formula & symmetry & functional & remark & result \\
\hline
amorphous SiO$_2$/HfO$_2$ with a mixed-oxide dipole layer (50% Ga, 50% Sm) & - & ML-r²SCAN & a learned potential made the glass; this method failed a lab check; the HfO2 is largely crystalline & threshold shift -0.25 V \\
film of rhombohedral InSe(0001) on rhombohedral GeSb$_2$Te$_4$(0001) & - & ML-r²SCAN+rVV10 with HSE06 band edges & - & valence offset (film less substrate) -0.9 eV \\
P4/mbm RbAlF4(001) on P-4m2 Si3Ge(210) [diamond structure (310)], fit 2 & - & ML-r²SCAN+rVV10 & this method failed a lab check & work of separation 0.1 J/m² \\
amorphous Ni88In8Ge4 oxide & - & ML-r²SCAN+rVV10 & a learned potential made the glass & Young's modulus 104 GPa \\
cubic Ge(111) contacted by cubic LaZn(110) & - & ML-r²SCAN+rVV10 with HSE06 band edges & this method failed a lab check & electron barrier 0.5 eV \\
monolayer MoSSe (Se side down) on Cu3Au(111) & - & ML-r²SCAN+rVV10 with HSE06 band edges & this method failed a lab check & electron barrier 0.8 eV \\
InP/Zn$_{0.9375}$Hg$_{0.0625}$Te, strained to ZnTe (110) & - & ML-HSE06 with spin–orbit coupling & this method failed a lab check & electron barrier from the first layer into the second 1.2 eV \\
(11$\bar{2}$0) Ca$_4$PtO$_6$ surface & R$\bar{3}$c & ML-r²SCAN & - & surface energy 1.0 J/m2 \\
ML HfS$_2$/CuZn(110) & - & ML-r²SCAN+rVV10 & - & unrelaxed work of separation 0.5 J/m² \\
Na$_9$Li$_3$Be$_{16}$O$_{22}$ & P2$_1$/c & ML-r²SCANh & - & electronic permittivity 2.5 \\
CaAg$_3$GeIrF$_{12}$ & P2$_1$/c & ML-r²SCAN & - & formation energy -2.2 eV/atom \\
NiPdBi$_2$ & P$\bar{3}$m1 & ML-r²SCAN & - & formation energy -0.1 eV/atom \\
YFe$_6$Ir$_6$ & Immm & ML-r²SCAN & - & shear modulus 91 GPa \\
Sb$_3$Ta gate on a-ZrO$_2$ & - & ML-r²SCAN & a learned potential made the glass; this method failed a lab check & effective work function 4.6 eV \\
SrTiO3/NaNbO3 on KTaO3(001) & - & an ML model of a dielectric-dependent hybrid with spin–orbit coupling & this method failed a lab check & electron barrier from the first layer into the second -0.4 eV \\
ScSn$_2$ contact to AlGaAs$_2$(110) & - & ML-r²SCAN with HSE06 band edges & this method failed a lab check & electron barrier 0.8 eV \\